{"compound": "Magnéli phase Ti₉O₁₇", "method": "ML-r2SCAN+U", "largest phonon frequency in the Brillouin zone [cm^-1]": 835}
{"compound": "rhombohedral LiRuO₂", "space_group": "#146", "method": "ML-DFT (r2SCAN)", "largest phonon frequency in the Brillouin zone [cm^-1]": 672}
{"compound": "monoclinic Gd₂SiO₅", "space_group": "#14", "method": "ML-DFT (r2SCAN)", "largest phonon frequency in the Brillouin zone [cm^-1]": 1059}
{"compound": "CaIn2O4", "space_group": "C2/m", "method": "ML-r2SCAN+U", "largest phonon frequency in the Brillouin zone [cm^-1]": 641}